Estimated by a model fitted to DFT

argutite (GeO2), arsenic-hafnium pair (As_Ge–Hf_Ge) by ML-predicted HSE06 (remark: shallow levels aren't counted) => Ec − ε(−/+) 0.25 eV
α-Al2O3 (R-3c), Mg on Al's site next to Nb on Al's site by ML-HSE06 (remark: shallow levels aren't counted) => Ec − ε(2−/−) 0.6 eV
monoclinic ZrO2 (P2_1/c), potassium-lithium pair (K_i–Li_i) by ML-predicted HSE06 (remark: shallow levels aren't counted) => Ec − ε(0/2+) 0.41 eV
HfZrO4 (Pc), Ti on Hf's site next to interstitial Be, an ordered alloy by ML-HSE06 (remark: shallow levels aren't counted) => Ec − ε(2+/3+) 5.17 eV
3C-SiC, carbon-lutetium pair (C_Si–Lu_C) by estimated HSE06 (remark: shallow levels aren't counted) => Ec − ε(0/+) 0.82 eV
rutile SnO2, hafnium-zirconium pair (Hf_Sn–Zr_Sn) by ML-estimated HSE06 (remark: shallow levels aren't counted) => Ec − ε(0/+) 2.54 eV
C (Fd-3m), Mg on C's site next to Te on C's site by surrogate HSE06 (remark: shallow levels aren't counted) => Ec − ε(+/2+) 3.96 eV
monoclinic HfO2, lithium-tin pair (Li_Hf–Sn_Hf) by estimated HSE06 (remark: shallow levels aren't counted) => Ec − ε(3−/−) 3.89 eV
molybdenite (MoS2) (P6_3/mmc), beryllium-hydrogen pair (Be_i–H_i) by surrogate HSE06 (remark: shallow levels aren't counted) => Ec − ε(0/+) 0.1 eV
cubic Sc2O3 (Ia-3), yttrium-chromium pair (Y_Sc–Cr_i) by surrogate HSE06 (remark: shallow levels aren't counted) => Ec − ε(0/+) 1.55 eV
bixbyite In2O3, germanium-tellurium pair (Ge_In–Te_O) by ML-estimated HSE06 (remark: shallow levels aren't counted) => Ec − ε(5+/7+) 2.29 eV
β-Ga2O3, sodium-oxygen pair (Na_i–O_i) by ML-predicted HSE06 (remark: shallow levels aren't counted) => Ec − ε(+/2+) 3.19 eV
cubic AlAs, tungsten-beryllium pair (W_Al–Be_i) by ML-HSE06 (remark: shallow levels aren't counted) => Ec − ε(2+/3+) 1.61 eV
zinc-blende GaAs (F-43m), aluminum-vacancy pair (Al_Ga–V_Ga) by ML-predicted HSE06 (remark: shallow levels aren't counted) => Ec − ε(3−/2−) 0.61 eV